formula & symmetry & theory & tensile modulus [GPa] \\
\hline
PSn$_{2}$O$_{4}$ & I4/m & ML-r2SCAN+rVV10 & 40.4 \\
MnHAsO4·H2O & P21 & ML-r2SCAN+U & 59 \\
PbCrIO$_{6}$ & P312 & ML-r2SCAN+U & 123 \\
Al$_{2}$ReB$_{6}$Mo$_{3}$ & I4$_{1}$md & ML-DFT (r2SCAN) & 461 \\